| compound | symmetry | method | result |
|---|---|---|---|
| tetragonal B$_3$Cu$_8$Nd$_2$Ni$_2$ | P$\bar{4}$2m, #111 | ML-r²SCAN | intraband plasma frequency 3.4 eV |
| Pd8AgTe2 | C2/m | ML-r²SCAN | intraband plasma frequency 3.7 eV |
| tetragonal MgNi$_2$Sc$_2$ | P4/mbm, #127 | ML-r²SCAN | intraband plasma frequency 3.8 eV |
| tetragonal AsV$_2$ | I4/mmm, #139 | ML-r²SCAN | intraband plasma frequency 3.0 eV |
| Mn3RhRu2O9 | P21/c | ML-r²SCAN | intraband plasma frequency 1.2 eV |
| orthorhombic CoGdRu | Imma, #74 | ML-r²SCAN | intraband plasma frequency 3.7 eV |
| NdMg2CuSn4O12 | Im-3 | ML-r2SCAN+U | intraband plasma frequency 0.9 eV |
| Ba3Pt2Zn4 | C2/m | ML-r²SCAN | intraband plasma frequency 3.5 eV |
| tetragonal Bi$_2$Na$_3$Sn | P4/mmm, #123 | ML-r²SCAN | intraband plasma frequency 7.0 eV |
| orthorhombic Nb$_3$RhSi$_3$ | Cmcm, #63 | ML-r²SCAN | intraband plasma frequency 2.6 eV |
| hexagonal CaGeLu | P$\bar{6}$m2, #187 | ML-r2SCAN, from the Fermi surface | average plasma frequency 2.6 eV |
| tetragonal AgBa$_2$CRu | P4/mmm, #123 | ML-r²SCAN | intraband plasma frequency 4.0 eV |
| monoclinic CaGe$_4$In$_4$ | Pm, #6 | ML-r²SCAN | intraband plasma frequency 2.5 eV |
| monoclinic Ag$_3$Ca$_3$Cr$_3$Mo$_6$Tl | Cc, #9 | ML-r²SCAN | intraband plasma frequency 2.0 eV |
| cubic BiPt$_7$ | Fm$\bar{3}$m, #225 | ML-r²SCAN | intraband plasma frequency 3.7 eV |
| triclinic Ni$_6$Rh$_7$Ta$_5$V$_{10}$ | P1, #1 | ML-r²SCAN | intraband plasma frequency 1.9 eV |
| Sr2Cu2SbAs | P-6m2 | ML-r2SCAN+rVV10 | intraband plasma frequency 0.8 eV |
| monoclinic Cu$_2$La$_5$ | C2/c, #15 | ML-r²SCAN | ħω_p (r²SCAN) 1.8 eV |
| tetragonal CoInMgNi | P4/mbm, #127 | ML-r²SCAN | intraband plasma frequency 3.0 eV |
| Ti2V2C3 | R-3m | ML-r²SCAN | intraband plasma frequency 3.4 eV |
| DyNi4As2 | P42/mnm | ML-r²SCAN | intraband plasma frequency 2.9 eV |
| FeZn2 | P4/mmm | ML-r2SCAN, from the Fermi surface | average plasma frequency 6.1 eV |
| Y2Rh4PdAs3 | P-4m2 | ML-r²SCAN | intraband plasma frequency 2.9 eV |
| Y8Mg8Zn15Ag45 | R-3m | ML-r²SCAN | intraband plasma frequency 3.8 eV |